Surrogate-model predictions for known or invented materials (not calculations)

- Cr2La2NiPd9Sr4 in P-1, triclinic: ML-r²SCAN imaginary part of the interband dielectric function at 1 eV 29.6
- Li5Rh2Pt in I4/mmm: ML-r²SCAN imaginary part of the interband dielectric function at 1 eV 30.0
- AsLa2Lu2S7Ti3 in P1, triclinic: ML-r²SCAN imaginary part of the interband dielectric function at 1 eV 13.9
- B6Ba5La in Imm2, orthorhombic: ML-r²SCAN imaginary part of the interband dielectric function at 1 eV 17.2
- AuCu2Ga in P4/mmm, tetragonal: ML-r²SCAN imaginary part of the interband dielectric function at 1 eV 14.3
- Ti3Cr2Pd in P2/c: ML-r²SCAN imaginary part of the interband dielectric function at 1 eV 39.5
- C2GeNb3 in P63/mmc, hexagonal: ML-r²SCAN imaginary part of the interband dielectric function at 1 eV 47.2
- GaMgSr2 in Fm-3m, cubic: ML-r²SCAN imaginary part of the interband dielectric function at 1 eV 18.8
- GaMo2Ni9 in P4/mmm, tetragonal: ML-r²SCAN imaginary part of the interband dielectric function at 1 eV 53.3
- TaAg2Pt in P4/mmm: ML-r²SCAN imaginary part of the interband dielectric function at 1 eV 39.2
- Al4Au2Sr3 in C2/m, monoclinic: ML-r²SCAN imaginary part of the interband dielectric function at 1 eV 29.6
- AgCuLa4 in P4/mmm, tetragonal: ML-r²SCAN imaginary part of the interband dielectric function at 1 eV 34.9